Approximate values from a learned model for known or invented materials.

We ran ML-r2SCAN+rVV10 on a-Hf0.62Y0.22Ge0.16O1.89 (remark: a learned potential made the glass) and found that its energy of formation ΔEf is -3.45 eV/atom.